Properties predicted by machine learning for materials that may not exist (not simulated directly)

We ran ML-r2SCAN meta-GGA on LaCo6Zn6 in Immm and found that its unscreened plasma frequency is 3.68 eV.
We ran ML-r2SCAN meta-GGA on CeEr2As6Pd5Au in I4/mmm and found that its unscreened plasma frequency is 3.38 eV.
We ran ML-r2SCAN+rVV10 on Cs2ThPuS4 in P2/m and found that its unscreened plasma frequency is 1.24 eV.
When LaVN2 in C2 is calculated with ML-r2SCAN meta-GGA, the unscreened plasma frequency is 1.27 eV.
We ran ML-r2SCAN meta-GGA on NbFeSn in Pnma and found that its unscreened plasma frequency is 2.24 eV.
We ran ML-r2SCAN meta-GGA on Y3NiSe2 in P2/m and found that its unscreened plasma frequency is 2.38 eV.
When K8Tl11 in R-3c is calculated with ML-r2SCAN meta-GGA, the unscreened plasma frequency is 1.44 eV.
When V2Zn3 in I4/mmm is calculated with ML-r2SCAN meta-GGA, the unscreened plasma frequency is 3.59 eV.